Estimates for ideal, clean interfaces

We ran surrogate r2SCAN+rVV10 on Pm-3n V3Sb(100) on P6422 TaSi2(10-10) and found that its work of separation per unit area is 4.1 J m-2. When Li(110) in contact with Ga2O3(100) (β-gallia structure) is calculated with surrogate r2SCAN+rVV10 (remark: this method failed a lab check: a work of adhesion's change between two substrates), the interface separation energy is 1.5 J m-2. When 3C-Ag(111) on cubic V3Si(111) is calculated with surrogate r2SCAN+rVV10, the work of separation per unit area is 2.6 J m-2. When cubic Sc3InN(110) on cubic LuMg(100) is calculated with surrogate r2SCAN+rVV10, the work of separation per unit area is 2.2 J m-2. When tetragonal Pt2Si(101) on tetragonal Zr2Si(211) is calculated with surrogate r2SCAN+rVV10, the work of separation per unit area is 3.4 J m-2. When tetragonal NbRu(101) on tetragonal Ni3P(101) is calculated with surrogate r2SCAN+rVV10, the work of separation per unit area is 4 J m-2. We ran surrogate r2SCAN+rVV10 on tetragonal FePt(001) on cubic AlAs(110) (remark: this method failed a lab check: work of separation) and found that its work of separation per unit area is 2.8 J m-2. When P4/mmm MnPt(101) on Cmcm NbB(010) is calculated with surrogate r2SCAN+rVV10, the work of separation per unit area is 4 J m-2. We ran surrogate r2SCAN+rVV10 on orthorhombic YGe3(010) on cubic TlBr(110) (remark: this method failed a lab check: work of separation) and found that its work of separation per unit area is 1.1 J m-2. When tetragonal TaP(101) on cubic MgPd(111) is calculated with surrogate r2SCAN+rVV10, the work of separation per unit area is 2.8 J m-2. We ran surrogate r2SCAN+rVV10 on tetragonal ZrS(001) on orthorhombic Sb2S3(101) (remark: this method failed a lab check: work of separation) and found that its work of separation per unit area is 0.5 J m-2. When rhombohedral CaPdF6(01-12) on cubic perovskite KMgH3(110) is calculated with surrogate r2SCAN+rVV10, the work of separation per unit area is 1.2 J m-2.